Rough figures, taken from calculations and perturbed at random

formula	symmetry	system	method	remark	result
α-Al<sub>2</sub>O<sub>3</sub>	-	(Ca<sub>Al</sub> + Cl<sub>O</sub>) complex	approximate HSE	-	transition level ε(0/+1) measured from the VBM 1 eV
4H-SiC	-	(Cl<sub>C</sub> + P<sub>C</sub>) complex	approximate HSE	Cl_C–P_C(+4) may not be converged	binding energy of the complex ((Cl<sub>C</sub>–P<sub>C</sub>) (q = +4) from Cl<sub>C</sub> (q = +3) + P<sub>C</sub> (q = +1), positive if bound) -0.93 eV
Y3Al5O12	Ia-3d	C migration by the interstitial mechanism, garnet, charge +4	approximate r²SCAN	-	three-dimensional migration energy 2.03 eV
HfO2	P21/c	H migration by the interstitial mechanism, monoclinic, charge +1	approximate HSE	-	migration energy barrier E<sub>m</sub> parallel to the (1 0 0) plane 0.41 eV
alpha-SnO	P4/nmm	Na on Sn's site next to a vacancy of Sn	approximate HSE	-	binding energy of the complex (E<sub>F</sub> at midgap, positive if bound) -0.2 eV
C	Fd-3m	As on C's site next to P on C's site	approximate HSE	As_C–P_C(-2) has rearranged away from the named sites; the host may rearrange around As_C–P_C(-2)	binding energy of the complex (E<sub>F</sub> at the CBM, positive if bound) 3.09 eV
diamond-cubic Si	Fd-3m	migration of the palladium interstitial, q=0	approximate r²SCAN	-	three-dimensional migration energy 0.01 eV
bulk 2H-MoS<sub>2</sub>	P6<sub>3</sub>/mmc	migration of the titanium interstitial, q=+2, unpaired electrons: 2	approximate r²SCAN	r2SCAN's barrier changed by -0.16 eV from the smaller supercell to the larger, so it may not be converged in the cell's size	migration energy barrier E<sub>m</sub> parallel to the (0 0 1) plane 0.88 eV